crystal & symmetry & method & n(0) \\
\hline
CaMn2(PO4)2 & C2/c & ML-r2SCAN+U shifted to the HSE06 gap & 1.68 \\
Zr2Cl3Br3 & P-62m & ML-r2SCAN+rVV10 shifted to the HSE06 gap & 2.80 \\
Tl₃Y₂SbS₆ & C2/m & ML-r2SCAN+rVV10 shifted to the HSE06 gap & 3.01 \\
Ra₄CaF₁₀ & I4/m & ML-r2SCAN shifted to the HSE06 gap & 1.524 \\
La₂Zn₂O₅ & C2/m & ML-r2SCAN shifted to the HSE06 gap & 2.02 \\
K₂Se₂ & P6̄2m & ML-r2SCAN+rVV10 shifted to the HSE06 gap & 1.91 \\
CrScF₄ & Pmn2₁ & ML-r2SCAN+U shifted to the HSE06 gap & 1.63 \\
Rb₂Na₂CeTe₂O₂ & C2/m & ML-r2SCAN shifted to the HSE06 gap & 2.18 \\